Estimated by a model fitted to DFT

monoclinic ZrO2 (space group P21/c), nearest-neighbor pair of a Ni atom at an interstitial site and an extra, interstitial Ni atom by surrogate HSE06 => binding energy (positive if they attract) (between neutral defects) 0.51 eV
cubic BN, single Cu atom replacing B in the first coordination shell of an extra K atom between lattice sites by surrogate HSE06 => binding energy (attraction positive) for Cu_B(-1) + K_i(+1) → Cu_B–K_i(0) 1.41 eV
wurtzite GaN (space group P63mc), substitutional Y on the Ga site directly beside the La-on-Ga substitution by estimated HSE06 => fixed-charge binding energy for La_Ga(0) + Y_Ga(0) → La_Ga–Y_Ga(0) -0.05 eV
α-Al2O3, complex of substitutional niobium on the aluminum sublattice and a tungsten atom occupying an aluminum site by ML-predicted HSE06 => pair binding energy at total charge -2 1.37 eV
α-quartz SiO2, single K interstitial adjacent to interstitial K by ML-predicted HSE06 => Fermi-level-dependent binding energy at the conduction band's bottom -0.3 eV
4H-SiC, interstitial C beside In at a Si site by estimated HSE06 => binding energy (attraction positive) for In_Si(-1) + C_i(-1) → In_Si–C_i(-2) -0.28 eV
hafnon, HfSiO4, La_Hf-Zr_Si complex by surrogate HSE06 => E_B (neutral) 0.17 eV
cubic diamond (C), substitutional Ru on the C site adjacent to Be substituting for C by ML-HSE06 => association energy for Be_C(-1) + Ru_C(+1) → Be_C–Ru_C(0) 5.27 eV
β-Si3N4, Na_Si-O_i pair by surrogate HSE06 => binding energy (positive if they attract) (Na_Si(-3) + O_i(0) → Na_Si–O_i(-3)) 1.17 eV
crystalline InGaZnO4, with Ga and Zn ordered in rows, Ge in place of one In atom paired with a vacant In site by surrogate HSE06 => binding energy of the complex formed via Ge_In(+1) + v_In(0) → Ge_In–v_In(+1) 0.47 eV
diamond cubic Si (space group Fd-3m), nearest-neighbour configuration of Mn at an interstitial site and N at an interstitial site by surrogate HSE06 => binding energy of the 0 complex 2.37 eV
zinc-blende InP (space group F-43m), interstitial chromium beside titanium in place of one indium atom by ML-predicted HSE06 => binding energy of the +1 complex 0.52 eV
polar orthorhombic HfO2, Na_Hf-O_i complex by ML-estimated HSE06 => binding energy (positive if they attract) (Na_Hf(-3) + O_i(-2) → Na_Hf–O_i(-5)) -0.21 eV
2H-WS2, Cu_i-H_i complex by estimated HSE06 => binding energy (positive if they attract) (Fermi level at the conduction band's bottom) 1.11 eV
zinc-blende CdTe, Ti on the Cd site beside a Sn_Cd substitution by ML-predicted HSE06 => neutral complex dissociation energy 0.21 eV
anatase (TiO2), Cu_Ti-F_i complex by ML-HSE06 => binding energy (positive if they attract) (between neutral defects) 0.86 eV